Estimated by a model fitted to DFT

Compound, Symmetry, System, Functional, Remark, Result
monoclinic HfO2, P21/c, W on Hf's site next to interstitial Li, ML-estimated HSE06, shallow levels aren't counted, transition level below conduction band (+1/0) 1.18 eV
zinc-blende GaSb, -, N_Sb-Cr_i complex, ML-HSE06, shallow levels aren't counted, transition level below conduction band (+1/0) 0.46 eV
monoclinic ZrO2, P21/c, Mn occupying one Zr site in the first coordination shell of Se at a site normally held by O, ML-predicted HSE06, shallow levels aren't counted, +4/+3 thermodynamic level below the CBM 4.48 eV
bixbyite Sc2O3, -, complex of Li on the Sc site and a vacancy on the Sc site, ML-HSE06, shallow levels aren't counted, distance of the -1/-2 level below the conduction band 3.9 eV
bulk 2H-WS2, -, 1NN complex of the Cr interstitial with substitutional Se on the S site, ML-HSE06, shallow levels aren't counted, depth of the +1/0 level below the CBM 0.25 eV
wurtzite AlN, -, complex of Fe substituting for Al and Ti replacing an Al atom, ML-estimated HSE06, shallow levels aren't counted, +1/0 level below the conduction band minimum 3 eV
HfZrO4, Pc, "germanium replacing a hafnium atom paired with zinc replacing a hafnium atom, an ordered alloy", ML-predicted HSE06, shallow levels aren't counted, transition level below conduction band (-1/-2) 4.3 eV
cubic InP, F-43m, nearest-neighbour configuration of substitutional Nb on the In site and F occupying one P site, estimated HSE06, shallow levels aren't counted, transition level below conduction band (+1/0) 0.36 eV